Estimates from a network trained on simulations for materials that may not exist:

CaGaMn11Ni2Sc [#156] by ML-DFT (r2SCAN) → daylight transmittance of a 10 nm film 22.8 %
Cu2Si2Sm [#139] by ML-DFT (r2SCAN) → density of states at the Fermi energy 0.237 per eV per atom